ML estimates for materials that may not exist:

At the ML-r2SCAN level, SiO2/HfO2 (amorphous, oxide dipole layer with Ce/Ag = 75/25) (remark: a learned potential made the glass; this method failed a lab check; the HfO2 is largely crystalline) shows a threshold voltage shift of -0.571 V.
According to ML-r2SCAN, SiO2/HfO2 (amorphous, oxide dipole layer with Ra/Mg = 75/25) (remark: a learned potential made the glass; this method failed a lab check; the HfO2 is largely crystalline) has a threshold voltage shift of -0.997 V.
At the ML-r2SCAN level, an amorphous SiO2–HfO2 dielectric stack whose Gd–Sc–O interlayer contains 3.6×10¹⁴ cations per square centimetre (50% Gd and 50% Sc) (remark: a learned potential made the glass; this method failed a lab check; the HfO2 is largely crystalline) shows a threshold voltage shift of -0.297 V.
According to ML-r2SCAN, SiO2/HfO2 (amorphous, oxide dipole layer with Dy/Cs = 50/50) (remark: a learned potential made the glass; this method failed a lab check; the HfO2 is largely crystalline) has a threshold voltage shift of -1.158 V.
According to ML-r2SCAN, SiO2/HfO2 (amorphous, oxide dipole layer with Eu/Nb = 50/50) (remark: a learned potential made the glass; this method failed a lab check; the HfO2 is largely crystalline) has a threshold voltage shift of -0.236 V.
At the ML-r2SCAN level, SiO2/HfO2 (amorphous, oxide dipole layer with Dy/U = 75/25) (remark: a learned potential made the glass; this method failed a lab check; the HfO2 is largely crystalline) shows a threshold voltage shift of -0.263 V.
According to ML-r2SCAN, SiO2/HfO2 (amorphous, oxide dipole layer with Eu/W = 50/50) (remark: a learned potential made the glass; this method failed a lab check; the HfO2 is largely crystalline) has a threshold voltage shift of -0.291 V.
At the ML-r2SCAN level, SiO2/HfO2 (amorphous, oxide dipole layer with Ag/Sr = 75/25) (remark: a learned potential made the glass; this method failed a lab check; the HfO2 is largely crystalline) shows a threshold voltage shift of -1.058 V.
According to ML-r2SCAN, SiO2/HfO2 (amorphous, oxide dipole layer with Ac/Sr = 75/25) (remark: a learned potential made the glass; this method failed a lab check; the HfO2 is largely crystalline) has a threshold voltage shift of -0.756 V.
At the ML-r2SCAN level, SiO2/HfO2 (amorphous, oxide dipole layer with Tm/U = 75/25) (remark: a learned potential made the glass; this method failed a lab check; the HfO2 is largely crystalline) shows a threshold voltage shift of -0.158 V.
According to ML-r2SCAN, SiO2/HfO2 (amorphous, oxide dipole layer with Lu/Th = 50/50) (remark: a learned potential made the glass; this method failed a lab check; the HfO2 is largely crystalline) has a threshold voltage shift of -0.285 V.
According to ML-r2SCAN, SiO2/HfO2 (amorphous, oxide dipole layer with B/Al = 75/25) (remark: a learned potential made the glass; this method failed a lab check; the HfO2 is largely crystalline) has a threshold voltage shift of -0.107 V.
According to ML-r2SCAN, SiO2/HfO2 (amorphous, oxide dipole layer with Ti/Ce = 75/25) (remark: a learned potential made the glass; this method failed a lab check; the HfO2 is largely crystalline) has a threshold voltage shift of -0.299 V.
According to ML-r2SCAN, SiO2/HfO2 (amorphous, oxide dipole layer with Po/Zr = 50/50) (remark: a learned potential made the glass; this method failed a lab check; the HfO2 is largely crystalline) has a threshold voltage shift of -0.679 V.
At the ML-r2SCAN level, SiO2/HfO2 (amorphous, oxide dipole layer with V/Al = 75/25) (remark: a learned potential made the glass; this method failed a lab check; the HfO2 is largely crystalline) shows a threshold voltage shift of -0.069 V.
According to ML-r2SCAN, SiO2/HfO2 (amorphous, oxide dipole layer with Rb/Gd = 75/25) (remark: a learned potential made the glass; this method failed a lab check; the HfO2 is largely crystalline) has a threshold voltage shift of -1.721 V.
At the ML-r2SCAN level, SiO2/HfO2 (amorphous, oxide dipole layer with Y/Te = 50/50) (remark: a learned potential made the glass; this method failed a lab check; the HfO2 is largely crystalline) shows a threshold voltage shift of -0.506 V.
According to ML-r2SCAN, an amorphous SiO2/HfO2 gate stack with 3.6×10¹⁴ cations/cm² in its GeO_x dipole layer (remark: a learned potential made the glass; this method failed a lab check; the HfO2 is largely crystalline) has a threshold voltage shift of -0.060 V.
According to ML-r2SCAN, amorphous SiO2/HfO2 with an oxide layer of Sr, at 10.9×10¹⁴ cations/cm² (remark: a learned potential made the glass; this method failed a lab check; the HfO2 is largely crystalline) has a threshold voltage shift of -1.148 V.
At the ML-r2SCAN level, SiO2/HfO2 (amorphous, oxide dipole layer with Tl/V = 75/25) (remark: a learned potential made the glass; this method failed a lab check; the HfO2 is largely crystalline) shows a threshold voltage shift of -1.002 V.
At the ML-r2SCAN level, amorphous SiO2/HfO2 with an oxide layer of 50% Te and 50% In (remark: a learned potential made the glass; this method failed a lab check; the HfO2 is largely crystalline) shows a threshold voltage shift of -0.432 V.
According to ML-r2SCAN, SiO2/HfO2 (amorphous, oxide dipole layer with Sn/Ga = 75/25) (remark: a learned potential made the glass; this method failed a lab check; the HfO2 is largely crystalline) has a threshold voltage shift of 0.019 V.
According to ML-r2SCAN, amorphous SiO2/HfO2 with an oxide layer of 50% Ag and 50% Sr, at 10.9×10¹⁴ cations/cm² (remark: a learned potential made the glass; this method failed a lab check; the HfO2 is largely crystalline) has a threshold voltage shift of -1.169 V.
According to ML-r2SCAN, SiO2/HfO2 (amorphous, oxide dipole layer with Ta/Hg = 75/25) (remark: a learned potential made the glass; this method failed a lab check; the HfO2 is largely crystalline) has a threshold voltage shift of -0.520 V.